ML estimates for real and hypothetical materials.

Al2Te3 (Imm2); ML-r2SCAN; optical dielectric constant calculated with r2SCAN: 7.0
film of PdSb on amorphous ZrO2; ML-r2SCAN (remark: a learned potential made the glass; this method failed a lab check); effective work function (EWF): 4.7 eV
amorphous 71HfO2–19.7TiO2–9.3Sc2O3 (mol%); ML-r2SCAN with HSE06's shift (remark: a learned potential made the glass; this method failed a lab check); estimated Tauc gap: 4.4 eV
monoclinic Mg(H2PO2)2 (C2/c, No. 15); ML-HSE06; estimated band gap: 7.3 eV
monoclinic fergusonite-type HoNbO4, (100) surface plane; ML-r2SCAN (remark: 4f levels left out); ionization potential: 7.5 eV
trigonal Ba5Nb4O15 (P-3c1, No. 165), interstitial barium (Ba(i)) diffusion, ion charge: 2, path: the easiest; ML-r2SCAN on a learned potential's paths; migration energy: 0.4 eV
HoLu3Be4O10 (P1); ML-r2SCAN; ε∞: 3.6
rhombohedral BaAlF6 (R-3m, No. 166); ML-r2SCAN; modulus of rigidity: 21 GPa